Estimates, from a fitted model

# ML-estimated bandgap [electron volts]; ML-estimated volume modulus [GPa]
Al<sub>0.6</sub>Ga<sub>0.4</sub>Sb = 1.31, 57
Pm-3m TaBrO<sub>2</sub> = 2.94, 66
RbSnAuSe3 = 1.75, 17
Sr2LaTaO6 = 4.58, 130
Zn<sub>0.04</sub>Ga<sub>0.99</sub>P<sub>0.96</sub>Se<sub>0.01</sub> = 2.27, 90
TlSb(SO4)2 = 4.47, 23
RbYTe1.95W0.05O6 = 3.61, 35
PbS3Si = 2.63, 31
Mn4Sn2Bi6Se6O11 = 1.01, 68
Zr<sub>3</sub>O<sub>4</sub> = 0.46, 190
FeBiSe = 0.18, 63
Cmcm Sb<sub>6</sub>AsSe<sub>4</sub> = 0.59, 43
LiTbO<sub>2</sub> = 5.60, 110
Al<sub>0.878</sub>In<sub>0.122</sub>As<sub>0.1</sub>P<sub>0.9</sub> = 2.31, 80
Pnma GeS0.8Se0.2 = 1.48, 38
Li<sub>2</sub>PdC<sub>2</sub> = 1.93, 53
AgGa0.59In0.41Se2 = 1.55, 48
MnTeSe<sub>4</sub>H<sub>2</sub> = 1.48, 20
Ba<sub>0.66</sub>Zn<sub>0.34</sub>S = 3.20, 48
Y<sub>7</sub>S<sub>5</sub>F<sub>11</sub> = 4.29, 100
Na0.26Cu0.74In5S8 = 1.65, 61
Na<sub>16</sub>Hf<sub>3</sub>In<sub>2</sub>Fe<sub>6</sub>S<sub>23</sub> = 1.60, 38
SrCdGe<sub>0.7</sub>Si<sub>0.3</sub>S<sub>4</sub> = 3.27, 44
AgIn0.95Ti0.05O2 = 2.92, 130
CsSrBiSe3 = 1.22, 26
Co(GaO<sub>3</sub>)<sub>2</sub> = 1.92, 140
Ca3S7Sb2 = 1.97, 37
Na2CuGeSe3 = 1.88, 28
GaDy<sub>3</sub>Se<sub>6</sub> = 2.01, 64
Y0.7B0.3KZrS4 = 2.23, 41
EuHfO<sub>3</sub> = 2.25, 160
K6NiSi2O8 = 3.70, 48